| Formula | Symmetry | Functional | Result |
|---|---|---|---|
| V3S4 | C2/m | ML-DFT (r2SCAN) | average linear thermal expansion coefficient at 300 K 10.6 ppm/K |
| tungsten nickel boride W₂NiB₂ | No. 71 | ML-r2SCAN, quasi-harmonic to first order | r2SCAN-calculated average linear thermal expansivity at T = 300 K 5.5 ppm/K |
| Sr₃Ca₃Zr₂Bi₆Pd₂ | No. 193 | ML-r2SCAN+rVV10, quasi-harmonic to first order | r2SCAN-calculated average linear thermal expansivity at T = 300 K 14.4 ppm/K |
| lithium indium telluride LiInTe₂ | No. 122 | ML-r2SCAN+rVV10, quasi-harmonic to first order | r2SCAN-calculated average linear thermal expansivity at T = 300 K 9.6 ppm/K |
| Hf2Si3 | I-4m2 | ML-DFT (r2SCAN) | average linear thermal expansion coefficient at 300 K 8.3 ppm/K |
| TiMnAuC | P-3m1 | ML-r2SCAN, quasi-harmonic to first order | r2SCAN-calculated average linear thermal expansivity at T = 300 K 10.7 ppm/K |
| Th₃Ti₃As₄N₄ | No. 2 | ML-r2SCAN, quasi-harmonic to first order | r2SCAN-calculated average linear thermal expansivity at T = 300 K 8.7 ppm/K |
| magnesium tin sulfide Mg₂SnS₄ | No. 55 | ML-r2SCAN+rVV10, quasi-harmonic to first order | r2SCAN-calculated average linear thermal expansivity at T = 300 K 13.6 ppm/K |
| L12 Ni₃Ga | - | ML-DFT (r2SCAN) | average linear thermal expansion coefficient at 300 K 12.2 ppm/K |
| CaLaBC₂ | No. 6 | ML-r2SCAN, quasi-harmonic to first order | r2SCAN-calculated average linear thermal expansivity at T = 300 K 7.7 ppm/K |
| InPO₄ | No. 13 | ML-r2SCAN, quasi-harmonic to first order | r2SCAN-calculated average linear thermal expansivity at T = 300 K 6.7 ppm/K |
| cobalt tantalum silicide CoTa₃Si₈ | No. 186 | ML-r2SCAN, quasi-harmonic to first order | r2SCAN-calculated average linear thermal expansivity at T = 300 K 7.1 ppm/K |